We used a machine-learned model to estimate what the named method would give for every value below; these are not calculations or measurements. Some random noise has been added.

For Rh(001) on orthorhombic perovskite-type CaTiO3(100) with N at a dose of 1.2e15 cm^-2 between them (remark: this method failed a lab check: a work of adhesion's change between two substrates), the work of separation expected from surrogate r2SCAN+rVV10 is about 0.35 J/m².
For TaN(110) (rock salt structure) coated with TiN(001), with C impurities at 1.4e15 cm⁻² at the boundary (remark: this method has passed no lab check, and failed one on pairs that react), we find the surrogate r2SCAN+rVV10 relaxed interfacial work of separation to be 2.0 J/m².
As for Pt3Sn(111) on quartz-type SiO2(0001) with 4.9 C atoms per square nanometre where the two meet (remark: this method failed a lab check: a work of adhesion's change between two substrates), the impurity-modified work of separation with surrogate r2SCAN+rVV10 comes out at about 0.3 J/m².
Next is the RuAl(110)/W2C(111) (ζ-Fe2N structure) junction incorporating B at 0.17 monolayer coverage (remark: not checked against measurements), where surrogate r2SCAN puts the relaxed separation work (lower of the values for leaving the impurity on the film or on the substrate) at 3.56 J/m2.
Based on surrogate r2SCAN+rVV10, the impurity-modified work of separation for an interface holding S impurities at 1.2e15 cm⁻² between Sr(111) and N-ended ε-Fe2N-type Ta2N(-12-11) (remark: this method has passed no lab check, and failed one on pairs that react) is estimated at 1.2 J/m².
If you need the relaxed work of separation (cost per unit area of detaching the film, with the impurity on the more favourable face) for anti-CdI2-type Ta2C(01-11) covered first with N at an areal density of 12.3 nm^-2 and then with K(110) (remark: this method has passed no lab check, and failed one on pairs that react), surrogate r2SCAN+rVV10 gives 2.04 J/m2.
Note on Ag(111) on tugarinovite-type MoO2(010) with 0.87 ML of Cl between them (remark: not checked against measurements): relaxed interfacial work of separation with surrogate r2SCAN is 0.9 J/m2.
[surrogate r2SCAN+rVV10] The work of separation for CuAu(101) deposited over 3.7e14 B atoms per square centimetre on tugarinovite-type MoO2(-101) (remark: this method has passed no lab check, and failed one on pairs that react) is about 1.21 J/m².
We consider the Ru(0001)/LiAlO2(100) (γ-LiAlO2 structure) interface with a sheet density of 2.1e14 Cl atoms per cm² (remark: this method failed a lab check: a work of adhesion's change between two substrates), for which the surrogate r2SCAN+rVV10 relaxed work of adhesion is 0.3 J/m².
Result for the Cu(001)/ζ-Fe2N-type W2C(111) boundary decorated with S at 10.2 atoms per nm² (remark: this method has passed no lab check, and failed one on pairs that react), surrogate r2SCAN+rVV10 level, relaxed work of separation (impurity left on the energetically preferred surface): 1.3 J/m2.
Method: surrogate r2SCAN; property: relaxed separation work (lower of the values for leaving the impurity on the film or on the substrate); structure: an interface holding B at a dose of 4.5e14 cm^-2 between In(101) and fluorite-type CeO2(111) (remark: not checked against measurements); value: 0.9 J/m2.
The interfacial work of separation for Be(0001) in contact with NiSi2(110) (fluorite structure) across an interface containing Si impurities at 8.6e14 cm⁻² (remark: not checked against measurements), according to surrogate r2SCAN, is 1.6 J/m².
Turning to Pt(111) bonded to fluorite-type CeO2(111) with F at 0.15 monolayer coverage in between (remark: this method failed a lab check: a work of adhesion's change between two substrates), the surrogate r2SCAN+rVV10 relaxed work of separation (impurity left on the energetically preferred surface) amounts to about 1.3 J/m2.
If surrogate r2SCAN is used for RuO2(110) (rutile structure) covered first with H at 3.1 atoms per nm² and then with Pt(001) (remark: not checked against measurements), the resulting relaxed film-substrate work of separation is 1.1 J/m².
For the La(111)/TaC(110) (rock salt structure) boundary decorated with 13.1 Si atoms per square nanometre (remark: not checked against measurements), we find the surrogate r2SCAN film-substrate work of separation (including relaxation, with the impurity remaining on the surface where it is more stable) to be 3.0 J/m².
Property: relaxed adhesion energy (work per area to split the interface, minimized over which surface keeps the impurity); system: the Au(001)/rhombohedral trifluoride-type AlF3(01-12) stack with N at a dose of 4.2e14 cm^-2 between the layers (remark: this method failed a lab check: a work of adhesion's change between two substrates); surrogate r2SCAN+rVV10 value: 0.41 J/m2.
